## PdCo₂La₄ [I4̄2d, #122]
ML-DFT-r2SCAN results
intraband plasma frequency: 1.52 eV

## La3BaN [Pm-3m]
ML-r²SCAN+rVV10 results
intraband plasma frequency: 3.56 eV

## AgRhTh₂ [Fm3̄m, #225]
ML-DFT-r2SCAN results
r2SCAN plasma frequency: 5.02 eV

## Sn₃Tc₆Co₈Ti₉Y₃ [R3, #146]
ML-DFT-r2SCAN results
intraband plasma frequency: 1.64 eV

## AlNi₄Y₄ [P3̄1m, #162]
ML-DFT-r2SCAN results
intraband plasma frequency: 3.05 eV

## Ga₄Cu₂Sr₃ [C2/c, #15]
ML-DFT-r2SCAN results
intraband plasma frequency: 3.07 eV

## ScLa₂P₃ [I4/mmm, #139]
ML-r²SCAN+rVV10 results
intraband plasma frequency: 0.93 eV

## Hf₅WN₆ [P1, #1]
ML-DFT-r2SCAN results
intraband plasma frequency: 5.13 eV

## PdIr₃Ga₉Mn₄ [Pm, #6]
ML-DFT-r2SCAN results
intraband plasma frequency: 3.12 eV

## Pr₂Si₆NiPt [C2/m, #12]
ML-DFT-r2SCAN results
intraband plasma frequency: 3.57 eV

## La6PaO12 [Pm]
ML-r²SCAN+U results
intraband plasma frequency: 0.55 eV

## Mg₇Sc₃N₂ [P3̄m1, #164]
ML-r²SCAN, from the Fermi surface results
mean plasma energy ħω_p: 4.00 eV

## FeCoB3 [Cmcm]
ML-DFT-r2SCAN results
intraband plasma frequency: 2.78 eV

## CuAg₉Fe₂ [P4/mmm, #123]
ML-DFT-r2SCAN results
intraband plasma frequency: 5.26 eV

## TaZn₂S₄ [I4/mmm, #139]
ML-r²SCAN+rVV10 results
intraband plasma frequency: 3.03 eV

## Ta8Nb16ZnRu7 [R-3m]
ML-DFT-r2SCAN results
intraband plasma frequency: 3.96 eV